None of the values below was calculated or measured; each is a machine-learned estimate of what the named method would yield. Some random noise has been added.

Next is Fe at an interstitial site at the interface between TaB2 (AlB2 type) and SiGe(110) (remark: an idealized interface), where ML-r²SCAN puts the interfacial segregation energy (energy at the preferred interface site, taking the semiconductor interior as zero) at -2.15 eV.
Note that the ML-HSE association energy for neutral defects (positive means attraction) for P on O's site next to Zn on In's site in bixbyite In2O3 (Ia-3) is 1.9 eV.
Question: For the (O_{i}–C_{Sc}) defect complex in cubic scandium oxide, what is the pair binding energy (neutral pair from neutral constituents, positive if bound) in ML-HSE? Answer: 4.67 eV.
For the pairing energy for neutral pair from neutral constituents (isolated defects minus complex) for an interstitial vanadium atom complexed with a Na atom occupying an Al lattice site in theta-alumina, the ML-HSE value is 8.84 eV.
Evaluating the relaxed work of separation for KCl(001) (rock salt type) coated with Sn(100), with 3.4 P atoms per square nanometre at the boundary (remark: this method failed a lab check: a work of adhesion's change between two substrates) with ML-r2SCAN+rVV10 gives 0.3 J/m².
The ML-HSE functional places the binding energy (positive if they attract) (between neutral defects) for Cr on Si's site next to Na on Si's site in diamond cubic Si (Fd-3m) at about 1.4 eV.
Result for Au(111) on VSi2(0001) (C40 type) with H at a coverage of 0.14 ML between them (remark: not checked against measurements), ML-r²SCAN level, film-substrate work of separation (including relaxation, with the impurity remaining on the surface where it is more stable): 1.8 J/m².
Within ML-HSE, the pair binding energy for neutral defects (> 0 is attractive) for the Al-Fe pair (Al_Ge–Feᵢ) in zinc blende SiGe (an ordered alloy) comes to 1.6 eV.
When Ni(111) deposited over O at a coverage of 3/4 ML on WO3(010) (monoclinic tungsten trioxide type) (remark: not checked against measurements) is treated with ML-r²SCAN, the impurity-modified work of separation is 0.25 J/m².
The table lists the ML-HSE binding energy (positive if they attract) (between neutral defects) for Mn on Si's site next to vanadium on Si's site in diamond cubic Si (Fd-3m) as 2.95 eV.
ML-HSE puts the binding energy (positive if they attract) (between neutral defects) for a complex of a Bi-for-Si substitution and a vanadium interstitial defect in zinc-blende SiGe (F-43m, an ordered alloy) at 0.0 eV.
Estimated pair binding energy (> 0 is attractive) for neutral pair from neutral constituents for Sr on Si's site next to Zn on Ge's site in zinc-blende SiGe (F-43m, an ordered alloy) (ML-HSE): about 1.6 eV.
ML-r²SCAN predicts the segregation energy for the Ta_i defect at an interface site in the Pd/Ge(001) stack (remark: an idealized interface) to be -2.85 eV.
Turning to substitutional In placed at the Y2In-on-Si(111) interface (remark: an idealized interface), the ML-r²SCAN segregation energy (final minus initial energy as the dopant leaves the semiconductor interior for the best interface site) amounts to -1.8 eV.
